Predictions of a model fitted to DFT for real and hypothetical materials (not first-principles results):

With ML-HSE06 with spin-orbit coupling where it matters, over all directions, we obtain for Li4Ba3P4 in Immm a CBM effective mass of 0.48 m_0. With ML-r2SCAN+rVV10, we obtain for Fm-3m VN(100) on P-62m TaN(10-10), fit 2 (remark: this method failed a lab check) a work of separation of 3.38 J/m².